Estimates, from a fitted model

Columns: ML-estimated thermal conductivity k [W/(m K)]; ML-estimated average volume per atom [Å³]; ML-estimated melting temperature [K]
HgSe3 (P-42_1m, #113) is 0.69 26.8 675
Sr2In9Cl3O17 is 2.25 14.77 1704
La3Sm2Al5S15 is 0.97 21.3 1475
TiTlO2 is 8.6 15.56 1381
PmRh (Fm-3m, #225) is 40.2 21.0 1549
Ge5Se4S is 1.37 22.3 863
FePbO2 (R-3m) is 2.93 15.36 1323
Na2ZrNiF8 is 1.94 12.71 1113
Eu2Hf2O7 is 2.76 13.28 2520
Sr2Zn2Bi3 is 0.99 30.4 1132
TlGaTe1.94Ge0.06 is 0.55 30.3 969
KCa7Si3S12F3 is 1.42 20.9 1517
PSnTe3 is 0.85 30.9 773
Sr4ErB3O10 is 1.56 13.47 1804
CuSbSI2 is 0.69 29.0 698
Bi2Se2O9 (P-1) is 1.47 14.12 919
CsY(WO4)2 (C2/c, #15) is 2.63 13.92 1587
Na2In3AgS6 is 1.03 21.7 1091
Sr2Cu(AsO4)2 (C2/m) is 2.83 15.10 1523
KLi5Te3 (P4_2/mnm, #136) is 2.41 25.7 1213
Eu3FeO6 is 3.88 13.76 2115
GeK2P2 is 2.15 28.4 977
Pb0.86Sn0.14S is 0.84 25.9 1142
SmC10Mo2 is 16.5 10.50 2249
Y1.57In0.43O3 is 6.3 14.27 2483
Cd0.7Be0.3Se (F-43m, #216) is 2.53 24.2 1395
W6PrSe8 is 1.39 20.8 1803
LaDy7O12 is 4.18 15.35 2560
Ca4GdB3N10 is 3.70 13.69 1586
Sr2HfIrO6 is 2.83 12.91 2262
RbFe2Br5 is 0.86 29.4 782
Cd3Zr2S7 (P4_2/mnm, #136) is 1.46 22.4 1406